Surrogate-model predictions

| Formula | Functional | Remark | Result |
|---|---|---|---|
| V (100) on top of SrS2 (100) | ML-predicted r²SCAN+rVV10 | this method failed a lab check: work of separation | work of separation per unit area 3.84 J/m² |
| Pt2Si (101) on top of Lu2Si2O7 (010) | ML-predicted r²SCAN+rVV10 | this method failed a lab check: work of separation | work of separation per unit area 1.01 J/m² |
| Ni (110) on top of BiSe2 (100) | ML-predicted r²SCAN+rVV10 | this method failed a lab check: work of separation | work of separation per unit area 2.72 J/m² |
| Pd (111) on top of TaN (10-10) [P-6m2] | ML-predicted r²SCAN+rVV10 | - | work of separation per unit area 2.66 J/m² |
| Ag (100) on top of Nb3Se4 (10-10) | ML-predicted r²SCAN+rVV10 | - | work of separation per unit area 1.28 J/m² |
| NdB6 (111) on top of Ti5Te4 (100) | ML-predicted r²SCAN+rVV10 | - | work of separation per unit area 0.54 J/m² |
| Sr(111) on LaAlO3(10−14) (rhombohedral perovskite structure) | ML-predicted r²SCAN+rVV10 | this method failed a lab check: a work of adhesion's change between two substrates | interface separation energy 1 J/m² |
| Ir (100) on top of In4Se3 (010) | ML-predicted r²SCAN+rVV10 | this method failed a lab check: work of separation | work of separation per unit area 1.56 J/m² |
| V3Sb (110) on top of CuAl (001) | ML-predicted r²SCAN+rVV10 | - | work of separation per unit area 4.23 J/m² |
| WC (10-11) on top of Ni2Si (100) | ML-predicted r²SCAN+rVV10 | - | work of separation per unit area 4.76 J/m² |
| Fm-3m Co2MnGa(100) on Pbca ZnSb(010) | ML-predicted r²SCAN+rVV10 | this method failed a lab check: work of separation | work of separation per unit area 2.49 J/m² |
| R-3m Ti8C5(01-12) on Fm-3m TiN(100) | ML-predicted r²SCAN+rVV10 | - | work of separation per unit area 4.27 J/m² |
| Hf (0001) on top of orthorhombic SrZrO3 (001) | ML-predicted r²SCAN+rVV10 | this method failed a lab check: work of separation | work of separation per unit area 2.49 J/m² |
| Cr (100) on top of FeAl3Si2 (100) | ML-predicted r²SCAN+rVV10 | - | work of separation per unit area 3.26 J/m² |
| Zr2Se (110) on top of Co2Si (100) | ML-predicted r²SCAN+rVV10 | - | work of separation per unit area 4.76 J/m² |
| Im-3m Nb(110) on I4/mmm CaO2(001) | ML-predicted r²SCAN+rVV10 | this method failed a lab check: work of separation | work of separation per unit area 8.28 J/m² |
| Y5Ge3 (10-10) on top of Hf3AlN (010) | ML-predicted r²SCAN+rVV10 | - | work of separation per unit area 3.27 J/m² |
| Nb4N5 (001) on top of SmRh (100) | ML-predicted r²SCAN+rVV10 | - | work of separation per unit area 3.4 J/m² |
| Pt(001) on Sn-ended Zr2SnC(0001) (211 MAX structure) | ML-predicted r²SCAN+rVV10 | this method has passed no lab check, and failed one on pairs that react | interface separation energy 4.18 J/m² |
| Cmcm TaB(111) on F-43m CuI(110) | ML-predicted r²SCAN+rVV10 | this method failed a lab check: work of separation | work of separation per unit area 1.49 J/m² |
| Zn (0001) on top of Mo2GaC (10-10) | ML-predicted r²SCAN+rVV10 | - | work of separation per unit area 1.77 J/m² |
| Pm-3m NdCd(110) on I4/m Zr5Te4(100) | ML-predicted r²SCAN+rVV10 | - | work of separation per unit area 1.26 J/m² |
| Fd-3m Bi2Ru2O7(100) on Cmcm Gd3NbO7(010) | ML-predicted r²SCAN+rVV10 | this method failed a lab check: work of separation | work of separation per unit area 1.79 J/m² |
| Fd-3m ScNi2(110) on Pm-3m PrMg(110) | ML-predicted r²SCAN+rVV10 | - | work of separation per unit area 3 J/m² |